{"compound": "Pt31S32Zr", "space_group": "Imm2", "method": "ML-r2SCAN", "atomisation energy per atom [eV atom⁻¹]": 4.87}
{"compound": "Mo(110) on a Co-terminated CoSi(111) substrate", "method": "ML-r²SCAN+rVV10", "interfacial separation [angstrom]": 1.73}